Sr1.98Eu0.02Ge5N8 has an ML-estimated incompressibility that is 124 gigapascals.
CaPt6 [Pm-3m, cubic] has an ML-estimated incompressibility that is 150 gigapascals.
Na3Nd7N2O17 has an ML-estimated incompressibility that is 112 gigapascals.
ordered HfIn0.5Ga0.5 has an ML-estimated incompressibility that is 102 gigapascals.
Ba0.83Mn0.17Se has an ML-estimated incompressibility that is 62 gigapascals.
FeTePbO6 [P312] has an ML-estimated incompressibility that is 126 gigapascals.
CeIn7Ru2 has an ML-estimated incompressibility that is 91 gigapascals.
Ir2Mn2Pt has an ML-estimated incompressibility that is 230 gigapascals.
Cs2I6S [Fm-3m, cubic] has an ML-estimated incompressibility that is 11.2 gigapascals.
K12Ti2Mn4In6O23 has an ML-estimated incompressibility that is 80 gigapascals.